Surrogate-model predictions for real and hypothetical materials.

| crystal | theory | remark | φ_Bn [eV] |
|---|---|---|---|
| P63/mmc Cr2AlC(0001) on I4/m Ba2CaWO6(101) | ML-r²SCAN+rVV10 with HSE06 band edges | this method failed a lab check | 1.01 |
| cubic Li2Te(111) covered by tetragonal CuAl2(110) | ML-r²SCAN+rVV10 with HSE06 band edges | this method failed a lab check | 1.59 |
| cubic InSb(100) covered by face-centered cubic Au(110) | ML-r²SCAN+rVV10 with HSE06 band edges | this method failed a lab check | -0.04 |
| B3 AlSb(111)A covered by A15 W(100), lattice match 3 | ML-r²SCAN+rVV10 with HSE06 band edges | this method failed a lab check | 0.93 |
| zinc-blende AgI(110) covered by CrB-type NiB(110) | ML-r²SCAN+rVV10 with HSE06 band edges | this method failed a lab check | 1.20 |
| cubic Si(111) covered by cubic YPd3(111) | ML-r²SCAN+rVV10 with HSE06 band edges | this method failed a lab check | 0.67 |
| tetragonal Ba2ZnN2(001) covered by hexagonal Ru(10-10) | ML-r²SCAN+rVV10 with HSE06 band edges | this method failed a lab check | 0.33 |
| rhombohedral ZnSnF6(01-12) covered by hexagonal Zn(0001) | ML-r²SCAN+rVV10 with HSE06 band edges | this method failed a lab check | -0.02 |
| I41md TaAs(103) on Fm-3m CaS(100) | ML-r²SCAN+rVV10 with HSE06 band edges | this method failed a lab check | 1.80 |
| cubic InSb(111)B covered by orthorhombic Hf3AlN(021), lattice match 3 | ML-r²SCAN+rVV10 with HSE06 band edges | this method failed a lab check | 0.01 |
| monoclinic Ag2SiS3(001) covered by body-centered cubic Na(100) | ML-r²SCAN+rVV10 with HSE06 band edges | this method failed a lab check | 0.26 |
| cubic PbF2(111) covered by orthorhombic PtGe(001) | ML-r²SCAN+rVV10 with HSE06 band edges | this method failed a lab check | 2.05 |
| Pnma Cr3C2(001) on Pnma CaH2(011) | ML-r²SCAN+rVV10 with HSE06 band edges | this method failed a lab check | 0.96 |
| hexagonal MoS2(0001) covered by orthorhombic Hf3AlN(001) | ML-r²SCAN+rVV10 with HSE06 band edges | this method failed a lab check | 0.58 |
| cubic GaP(111)A covered by trigonal SiTe2(01-11) | ML-r²SCAN+rVV10 with HSE06 band edges | this method failed a lab check | 1.25 |
| monoclinic Cu2GeSe3(010) covered by rhombohedral SrSn2As2(0001) | ML-r²SCAN+rVV10 with HSE06 band edges | this method failed a lab check | -0.06 |
| tetragonal Tb2O2Te(103) covered by B1 HoAs(100) | ML-r²SCAN+rVV10 with HSE06 band edges | this method failed a lab check; 4f levels left out | 0.86 |
| cubic KMnF3(100) covered by hexagonal AlB2(10-12) | ML-r²SCAN+rVV10 with HSE06 band edges | this method failed a lab check | 2.77 |
| I4/mmm TaNi2(001) on P42/nmc ZrO2(101) | ML-r²SCAN+rVV10 with HSE06 band edges | this method failed a lab check | 1.76 |
| P63/mmc La(0001) on I23 Bi12SiO20(100) | ML-r²SCAN+rVV10 with HSE06 band edges | this method failed a lab check | 0.48 |
| rhombohedral ZnPtF6(01-12) covered by trigonal PtSe2(0001) | ML-r²SCAN+rVV10 with HSE06 band edges | this method failed a lab check | 0.38 |
| cubic GeTe(100) covered by tetragonal NbP(101), lattice match 3 | ML-r²SCAN+rVV10 with HSE06 band edges | this method failed a lab check | 0.39 |
| rhombohedral LaCuO2(11-20) covered by hexagonal Zr5Ge3(10-10) | ML-r²SCAN+rVV10 with HSE06 band edges | this method failed a lab check | 0.81 |
| cubic ErAuSn(100) covered by fcc Cu(100) | ML-r²SCAN+rVV10 with HSE06 band edges | this method failed a lab check; 4f levels left out | 0.15 |